Ba2 Bi2 O7 (#74), hydrogen in an interstitial position by ML-r2SCAN with HSE06 band edges (remark: further charges may be stable) => (+1/0) donor level below the conduction band 0.0 eV
Al1 Ir2 Y2 (#15) by ML-r2SCAN => absorption cross section per unit volume of a small sphere in water from 400 to 700 nm 15 μm²/μm³
a-In17P16Te16Se51 by ML-r2SCAN+rVV10 (remark: a learned potential made the glass) => average coordination number Z 3
ordered NiSn0.25Si0.75 (#11) by ML-r2SCAN => phonon free energy F_ph(298 K) 5 meV per atom